# Machine-learning estimates for materials that may not exist

ML-r²SCAN run on Co₄Ni₄PbGe₃ (P-43m) finished: shear modulus = 49 GPa
ML-r²SCAN run on KMg₄P₃ (P4/mmm), at 300 kelvin finished: isotopically pure lattice thermal conductivity = 3.1 W/(m K)
ML-r²SCAN run on Ta2B2Au (P42/mmc) finished: phonon-limited resistivity at 300 K = 29 μΩ cm
ML-r²SCAN run on Ni₃IrSi₄(0 2 1) surface (Pm) finished: surface energy = 1.9 J/m2